Source of all values: a machine-learned model estimating the named method's output, not calculations or measurements. Some random noise has been added.

The ML-r2SCAN data give the interfacial segregation energy for an extra Fe atom between lattice sites where Y (hcp) meets Ge(111) (remark: an idealized interface) as about -1.7 eV.
For N substituting for Si at the interface of Cr3Ga on Si(111) (remark: an idealized interface), the energy of segregation (dopant at the optimal interface site minus dopant in the semiconductor) at the ML-r2SCAN level of theory is -2.3 eV.
ML-r2SCAN+rVV10 relaxed work of separation for TiN(001) on La-ended La2SiO5(010) with Cl at a coverage of 1/2 ML where the two meet (remark: this method failed a lab check: a work of adhesion's change between two substrates): 1.1 J/m².
The value we adopt for the ML-HSE06 vacancy-dopant cluster binding energy (amount by which the neutral cluster lies below all its isolated neutral parts) of a vacant site bordered by one N and two Be in substitutional positions in α-germanium is 3.1 eV.
The binding energy of the complex (positive = bound) for neutral defects that ML-HSE06 assigns to a complex of Li substituting for Al and As substituting for O (LiAl–AsO) in corundum (Al2O3) is 2.87 eV.
For reference, the ML-r2SCAN best-site segregation energy for the ZrGe/Si(111) interface with an extra Zn atom between lattice sites (remark: an idealized interface) is about -1.87 eV.
What does ML-r2SCAN give for the energy of segregation (dopant at the optimal interface site minus dopant in the semiconductor) of an interstitial Ru atom where Ir (fcc) meets Si(111) (remark: an idealized interface)? -1.48 eV.
Going by ML-r2SCAN, the best-site segregation energy (interface minus semiconductor interior) for one Sb atom in place of a host Si atom at the interface between LaSi and SiGe(100) (remark: an idealized interface) should be -1.5 eV.
The short answer is that the ML-r2SCAN interfacial segregation energy for the Cr_i defect at the interface that Si(110) forms with YCu5 (remark: an idealized interface) is -1.5 eV.
The complex binding energy (sum of the two neutral formation energies minus that of the neutral pair) that ML-HSE06 assigns to an added C atom on top of the layer and Si on the Se sublattice in adjacent positions in the 1L MoSe2 lattice is 1.2 eV.
According to ML-r2SCAN, the relaxed work of adhesion for a film of Ir(001) on IrO2(101) with a sheet density of 1.1e15 N atoms per cm² at the interface (remark: not checked against measurements) equals 0.6 J/m².
Method: ML-HSE06; property: binding energy of the complex (positive = bound) for neutral pair from neutral constituents; structure: a C–Cu defect pair (C(i)–Cu(Ga)) in GaSb; value: 1.0 eV.
Applied to Ba on Si's site next to interstitial Sc in zinc-blende SiGe (F-43m, an ordered alloy), ML-HSE06 gives the binding energy E$_{b}$ (energy cost of separating the pair) for neutral pair from neutral constituents as 2.8 eV.
According to ML-r2SCAN, the bulk-to-interface segregation energy for Cl at an interstitial site at the interface of Ta2Co on Si(100) (remark: an idealized interface) equals -4.0 eV.
With the ML-r2SCAN functional, the segregation energy (minimum dopant energy over interface sites minus its energy within the semiconductor) for the In_Si substitutional defect at the interface of Si(100) with an overlayer of amorphous Sc0.8Y0.2O1.5 (remark: an idealized interface; a learned potential made the glass) works out to 0.19 eV.
In the case of the complex formed when one Cu atom in an interstitial position joins a cluster of three Ga substituted next to a vacancy in Ge, the trapping energy (energy released when the neutral cluster binds one more neutral interstitial) from ML-HSE06 is about 2.97 eV.
We report the ML-HSE06 pair binding energy (energy cost of separating the pair) for neutral defects for the (Fe_{i}–Ru_{i}) defect complex in zinc-blende SiC as 3.0 eV.
